Machine-learning estimates, not calculations

{"compound": "R-3m PtCoO2(0001)/R-3m KPrS2(0001) interface", "method": "ML-r²SCAN+rVV10", "remark": "this method failed a lab check: work of separation", "work per unit area to separate the interface into two free surfaces [J m⁻²]": 1.22}
{"compound": "Y(0001) on MgCO3(10−14) (calcite structure)", "method": "ML-r²SCAN+rVV10", "remark": "this method failed a lab check: a work of adhesion's change between two substrates", "reversible work per unit area to separate the interface into two free surfaces [J m⁻²]": 0.82}
{"compound": "P6_3/mmc Ti3AlC2(0001)/P-31m BaSb2O6(10-11) interface", "method": "ML-r²SCAN+rVV10", "remark": "this method failed a lab check: work of separation", "work per unit area to separate the interface into two free surfaces [J m⁻²]": 5.44}
{"compound": "Fm-3m HfN(100)/Fm-3m ZrO2(111) interface", "method": "ML-r²SCAN+rVV10", "remark": "this method failed a lab check: work of separation", "work per unit area to separate the interface into two free surfaces [J m⁻²]": 2.03}
{"compound": "thortveitite-structured Y2Si2O7(111) with a Co(0001) overlayer", "method": "ML-r²SCAN+rVV10", "remark": "this method failed a lab check: a work of adhesion's change between two substrates", "reversible work per unit area to separate the interface into two free surfaces [J m⁻²]": 0.89}
{"compound": "I4/mmm In(101)/Cmcm CsCuO(110) interface", "method": "ML-r²SCAN+rVV10", "remark": "this method failed a lab check: work of separation", "work per unit area to separate the interface into two free surfaces [J m⁻²]": 0.34}
{"compound": "Fd-3m Fe3O4(110) on Fm-3m Li2Se(110)", "method": "ML-r²SCAN+rVV10", "remark": "this method failed a lab check: work of separation", "work per unit area to separate the interface into two free surfaces [J m⁻²]": 1.4}
{"compound": "R-3m CaGa2As2(10-14)/Pnma InSbS3(001) interface", "method": "ML-r²SCAN+rVV10", "work per unit area to separate the interface into two free surfaces [J m⁻²]": 0.86}
{"compound": "P4/mmm TiAl(110) on Pm-3m Ti3InN(110)", "method": "ML-r²SCAN+rVV10", "work per unit area to separate the interface into two free surfaces [J m⁻²]": 3.23}
{"compound": "I4/mmm MoSi2(001)/Fm-3m HoTe(100) interface", "method": "ML-r²SCAN+rVV10", "work per unit area to separate the interface into two free surfaces [J m⁻²]": 1.7}
{"compound": "P6_3/mmc Ti2AlN(0001)/P4/mmm TiAl(101) interface", "method": "ML-r²SCAN+rVV10", "work per unit area to separate the interface into two free surfaces [J m⁻²]": 4.21}
{"compound": "CrB-structured NbB(010) with a Sr(001) overlayer", "method": "ML-r²SCAN+rVV10", "remark": "this method has passed no lab check, and failed one on pairs that react", "reversible work per unit area to separate the interface into two free surfaces [J m⁻²]": 1.55}
{"compound": "HfO2(001) (tetragonal zirconia type) with a CuAu(101) overlayer", "method": "ML-r²SCAN+rVV10", "remark": "this method failed a lab check: a work of adhesion's change between two substrates", "reversible work per unit area to separate the interface into two free surfaces [J m⁻²]": 0.85}
{"compound": "I4/mmm Bi2O2Se(101) on P63mc ZnS(10-10) [4H polytype]", "method": "ML-r²SCAN+rVV10", "work per unit area to separate the interface into two free surfaces [J m⁻²]": 0.63}
{"compound": "P4/nmm InBi(001)/Fm-3m ZrN(100) interface", "method": "ML-r²SCAN+rVV10", "work per unit area to separate the interface into two free surfaces [J m⁻²]": 1.03}
{"compound": "P6_3/mmc V2AlC(10-10)/I4/mcm CoSn2(101) interface", "method": "ML-r²SCAN+rVV10", "work per unit area to separate the interface into two free surfaces [J m⁻²]": 1.76}